Values estimated by a neural network for known or invented materials:

With ML-r2SCAN, we obtain for ordered CdTe0.25Se0.75 [No. 160] (temperature: 300) a r2SCAN-BTE orientationally averaged lattice thermal conductivity at room temperature in the isotopically pure limit of 4.0 W m⁻¹ K⁻¹. With ML-r2SCAN+U, we obtain for a neutral v(O) center in Y2W2O9 [No. 60] (O-rich) a formation energy E_f of 5.03 eV.